Crystal & Symmetry & Case & Method & Result \\
\hline
Sc$_2$InRhO$_6$ & Pnma & - & ML-r2SCAN+U & vibrational free energy at 1000 K -204 meV atom⁻¹ \\
C4TiIr3 & P4/mmm & - & ML-r2SCAN & modulus of elasticity 389 GPa \\
Nb$_2$CdBi$_2$Te$_{13}$ & Pnna & - & ML-r2SCAN & r2SCAN band gap without spin-orbit coupling 0.52 eV \\
La$_3$Cu$_2$Co$_2$P$_4$ & P-3m1 & - & ML-r2SCAN & spectral reflectance R(λ) at 450 nm 38.4 % \\
hexagonal MoTe$_2$(0001)/GaSb(111)A stack & - & - & ML-r2SCAN+rVV10 & minimum distance across the interface d$_{min}$ 3.37 Å \\
Na$_6$Ga$_7$Si$_3$BiS$_{21}$ & Cm & - & ML-r2SCAN & refraction index 2.10 \\
Pd$_2$NiTe$_6$ & P-31m & - & ML-r2SCAN+rVV10 & universal anisotropy factor A$_U$ 1.04 \\
ScZrMoTc$_3$ & R3m & - & ML-r2SCAN & magnetization 0.057 T \\
Y$_6$Si$_3$TeSe$_2$ & C2/m & - & ML-r2SCAN+rVV10 & ε″ (interband, 1 eV) 13.6 \\
H$_3$Pd$_2$W & P-3m1 & - & ML-r2SCAN & universal anisotropy factor A$_U$ 2.32 \\
Pt$_2$SbS$_4$ & I4$_1$/a & - & ML-r2SCAN & ε″ (interband, 2 eV) 8.9 \\
C$_{26}$H$_{22}$Ag$_2$Cl$_{14}$O$_4$S$_2$ & P-1 & - & ML-r2SCAN+rVV10 shifted to the HSE06 gap & linear absorption coefficient (direct transitions, 589 nm) 0.0 per μm \\
Bi$_2$(SeO$_3$)$_2$(SeO$_4$) & C2/c & neutral vacant Se site (VSe), Se-rich & ML-r2SCAN & change in net magnetic moment 0.01 μB \\
Mg$_3$Zr$_6$Zn$_6$B$_2$W$_3$ & Pbcm & - & ML-r2SCAN & ω$_p$,max 2.77 eV \\
MnAu$_2$Ga$_2$ & P-3m1 & - & ML-r2SCAN & net magnetic moment μ 0.000 μB/atom \\
Tm$_3$GeC & Cmcm & - & ML-r2SCAN & v$_l$ 4.30 km/s \\